# Estimates from a network trained on simulations for real and hypothetical materials

MnAl$_{8}$V$_{4}$Ga$_{6}$Ru (P4/mmm) / ML-DFT (r2SCAN) / unscreened plasma frequency: 2.44 eV
amorphous SiO2/HfO2 with an oxide layer of 75% Sr and 25% V / ML-DFT (r2SCAN) (remark: a learned potential made the glass; this method failed a lab check; the HfO2 is largely crystalline) / threshold voltage shift: -0.917 V
ordered Ge$_{0.25}$Si$_{0.75}$O$_{2}$ (P3$_{2}$21), B$_{\mathrm{Ge}}$ center, in the growth regime where the defect forms most readily / ML-r2SCAN with HSE06 band edges (remark: further charges may be stable) / E$_{form}$ (E$_{F}$ at midgap): 0.66 eV
GaSb/In$_{0.125}$Ga$_{0.875}$As (substrate: InP(001)) / ML-HSE06 with spin–orbit coupling (remark: this method failed a lab check) / valence band lineup (GaSb measured from In$_{0.125}$Ga$_{0.875}$As): 0.70 eV
Pt3Sn(111) on CaO(110) (rock salt structure) / ML-r2SCAN+rVV10 (remark: this method failed a lab check) / ideal work of separation (W$_{sep}$): 1.78 J m-2
ZrN on GaN(000-1) / ML-r2SCAN with HSE06 band edges (remark: this method failed a lab check) / electron barrier height: 0.43 eV
Si$_{0.71}$Al$_{0.21}$Ba$_{0.08}$O$_{x}$N$_{y}$ glass (N/(N+O) = 0.31) / ML-r2SCAN with HSE06's shift (remark: a learned potential made the glass; this method failed a lab check) / predicted E$_{Tauc}$: 5.41 eV
In$_{0.5}$Ga$_{0.5}$Sb/In$_{0.1875}$Al$_{0.8125}$Sb (substrate: GaAs$_{0.375}$Sb$_{0.625}$(110)) / ML-HSE06 with spin–orbit coupling (remark: this method failed a lab check) / conduction band lineup (In$_{0.1875}$Al$_{0.8125}$Sb measured from In$_{0.5}$Ga$_{0.5}$Sb): 0.28 eV
ZrO$_{2}$ with a Pt$_{3}$Co metal gate / ML-DFT (r2SCAN) (remark: a learned potential made the glass) / work of separation with slabs frozen at the interface geometry: 1.64 J m-2
Pd$_{6}$Ni$_{5}$ intermetallic (C2/m) / ML-DFT (r2SCAN) / K$_{0}$: 182 GPa
Al(111) on TlSbTe$_{2}$(0001) / ML-r2SCAN+rVV10 with HSE06 band edges (remark: this method failed a lab check) / electron barrier height: -0.02 eV
zirconium cobalt germanide ZrCoGe (Pnma), (101) slab / ML-DFT (r2SCAN) / E$_{surf}$: 1.80 J m-2
Al$_{0.3125}$Ga$_{0.6875}$As/CdS$_{0.5625}$Se$_{0.4375}$ (substrate: InP(001)) / ML-HSE06 with spin–orbit coupling (remark: this method failed a lab check) / conduction band lineup (CdS$_{0.5625}$Se$_{0.4375}$ measured from Al$_{0.3125}$Ga$_{0.6875}$As): -0.57 eV
Al$_{2}$O$_{3}$ with a Fe$_{3}$Cr metal gate, interfacial oxygen 7 nm⁻² / ML-DFT (r2SCAN) (remark: a learned potential made the glass) / work of separation with slabs frozen at the interface geometry: 1.91 J m-2
Hg$_{2}$SnSiP$_{4}$ (I$\bar{4}$), (102) slab / ML-DFT (r2SCAN) / E$_{surf}$: 0.64 J m-2
YMnGa$_{3}$Cu$_{16}$ intermetallic (Amm2) / ML-DFT (r2SCAN) / unscreened plasma frequency: 3.79 eV
lanthanum molybdenum oxide La$_{2}$MoO$_{6}$ (P31c) / ML-r2SCANh / static dielectric constant ε$_{0}$: 21.9
Ge$_{68}$In$_{16}$Se$_{16}$ glass / ML-r2SCAN+rVV10 (remark: a learned potential made the glass) / energy of formation: 0.01 eV per atom
Gd2Si2O7 (P-1), (01-1) surface, from the bulk band edges / ML-hybrid DFT (HSE06) / VBM depth below vacuum: 8.20 eV
Si$_{0.6}$Mg$_{0.29}$B$_{0.11}$O$_{x}$N$_{y}$ glass (N/(N+O) = 0.07) / ML-r2SCAN+rVV10 (remark: a learned potential made the glass) / energy of formation: -2.76 eV per atom
hexagonal C(0001) on ScPdSb(100) / ML-r2SCAN+rVV10 with HSE06 band edges (remark: this method failed a lab check) / electron barrier height: 0.61 eV
francium tin chloride Fr$_{2}$SnCl$_{6}$ (Fm$\bar{3}$m) / ML-r2SCAN+rVV10 (remark: without LO-TO splitting) / highest optical phonon frequency at Γ: 299 cm-1
Y$_{2}$(CN$_{2}$)$_{3}$ (C2/m), Mg$_{\mathrm{Y}}$ center / ML-DD-RSH-CAM (remark: further charges may be stable) / E(0/1−) - E$_{VBM}$: 1.25 eV
Sn (I41/amd), dilute Ba solute / ML-DFT (r2SCAN) / solution energy relative to the elemental solute: -1.16 eV